Estimates from a network trained on simulations for materials that may not exist (not calculations):

Within ML-r2SCAN on a learned potential's paths, diffusion of interstitial tantalum in NaCaTa2O6 (R32) (path: the easiest) is found to have a migration barrier E_m of 1.55 eV.
Li2CuTc3S12 (I41/a) was studied in ML-HSE06, where its predicted band gap E_g equals 1.58 eV.
Sb3Pt on hafnium silicate was studied in ML-r2SCAN (remark: a learned potential made the glass), where its rigid work of separation equals 0.15 J/m².
CdGe6Se7 (R3) (temperature: 300) was studied in ML-r2SCAN+rVV10, where its direction-averaged phonon thermal conductivity of the isotopically pure crystal at 300 K from the Boltzmann transport equation with r2SCAN equals 1.39 W m-1 K-1.
Ca6Al8Fe2Ni13As9 (I4mm) was studied in ML-r2SCAN, where its predicted band gap E_g equals 0.00 eV.
Within ML-r2SCAN, amorphous Ir56P27Si11Ta6 (remark: a learned potential made the glass) is found to have a formation energy of -0.36 eV atom⁻¹.
Pb(001) on SiO2(101) (α-cristobalite structure) was studied in ML-r2SCAN+rVV10 with HSE06 band edges, where its n-type SBH equals 3.37 eV.
Within ML-r2SCAN, a neutral vacancy on the lanthanum sublattice (V(La)) in LaSc3(BO3)4 (lanthanum scandium borate) (R32) (under lanthanum-rich conditions) is found to have an E_form of 14.38 eV.